Estimates for ideal, clean interfaces

When orthorhombic Cd2GeAs4(100) with an A15 Nb3Te(111) overlayer is calculated with surrogate r2SCAN+rVV10 (remark: this method failed a lab check: work of separation), the work of separation is 2.82 J/m².

When tetragonal K2UO4(001) with a trigonal Zr5Te6(10-11) overlayer is calculated with surrogate r2SCAN+rVV10 (remark: this method failed a lab check: work of separation), the work of separation is 0.43 J/m².

We ran surrogate r2SCAN+rVV10 on cubic Ir(110) with a tetragonal Pd4Se(100) overlayer and found that its work of separation is 4.23 J/m².

We ran surrogate r2SCAN+rVV10 on trigonal SrSb2O6(11-20) with a tetragonal FePt(101) overlayer (remark: this method failed a lab check: work of separation) and found that its work of separation is 1.98 J/m².

When Fm-3m Al(111) on Fm-3m Cu(110) is calculated with surrogate r2SCAN+rVV10, the work of separation is 3.15 J/m².

We ran surrogate r2SCAN+rVV10 on fcc Cu(111) with a CsCl-type NdCd(110) overlayer and found that its work of separation is 2.51 J/m².